# Properties predicted by machine learning

With ML-r2SCAN, we obtain for the (112) surface plane of ScNb4Cr2GaC4 in P1 a work function of 3.9 eV.
With ML-r2SCAN, we obtain for the (20-1) surface of Sc8C3P2 in C2/m a work function of 3.9 eV.
Calculations on the (103) surface plane of GaRu2Ge2 in I4/mmm with ML-r2SCAN yield a work function of 4.7 eV.
With ML-r2SCAN, we obtain for the (20-1) surface plane of CaRhBi in P21/c a work function of 3.4 eV.
Calculations on the (100) surface plane of Hf2Al4PtRh in P-1 with ML-r²SCAN+rVV10 yield a work function of 4.3 eV.
With ML-r2SCAN, we obtain for the (010) surface plane of Sr2Ni in Pnma a work function of 2.5 eV.
With ML-r2SCAN, we obtain for the (110) surface plane of Al3Cu10B5P in C2 a work function of 4.7 eV.
Calculations on the (110) surface plane of Sc2InB2 in Cmmm with ML-r2SCAN yield a work function of 3.6 eV.
With ML-r2SCAN, we obtain for the (001) surface of VNb5C5 in C2/m a work function of 3.4 eV.
Calculations on the (011) surface of Ca2Zn3Si in Fmmm with ML-r2SCAN yield a work function of 3.1 eV.
With ML-r2SCAN, we obtain for the (11-21) surface plane of Mg6PdGa2 in P-62m a work function of 3.8 eV.
With ML-r2SCAN, we obtain for the (01-18) surface plane of NbRhCoSi in R-3m a work function of 4.4 eV.
With ML-r2SCAN, we obtain for the (001) surface plane of TmAu2Si in Pnma a work function of 4.4 eV.
Calculations on the (10-11) surface of ZnAg3Pd2Pt6 in R-3m with ML-r2SCAN yield a work function of 4.9 eV.
With ML-r2SCAN, we obtain for the (11-21) surface plane of LaIr2P in P6222 a work function of 3.8 eV.
Calculations on the (0001) surface plane of TlInAg2 in P-3m1 with ML-r2SCAN yield a work function of 3.8 eV.
Calculations on the (10-14) surface plane of Ca4AsPRh6 in R-3m with ML-r2SCAN yield a work function of 3.1 eV.
With ML-r2SCAN, we obtain for the (10-1) surface plane of La6Ru3Au in P21/m a work function of 2.6 eV.
Calculations on the (21-30) surface plane of Ba2Tl7 in P-3m1 with ML-r2SCAN yield a work function of 3.1 eV.
Calculations on the (10-10) surface plane of SrNiRh in R-3 with ML-r2SCAN yield a work function of 2.6 eV.
Calculations on the (121) surface plane of ZrLi4Si2 in Pnnm with ML-r2SCAN yield a work function of 3.3 eV.
Calculations on the (041) surface plane of PdAu6Zn5 in Cmmm with ML-r2SCAN yield a work function of 4.7 eV.
Calculations on the (511) surface of Fe2CoIr3 in Cmmm with ML-r2SCAN yield a work function of 5.0 eV.
Calculations on the (30-32) surface plane of Sc3NiRh2Sn3 in P-62m with ML-r2SCAN yield a work function of 4.0 eV.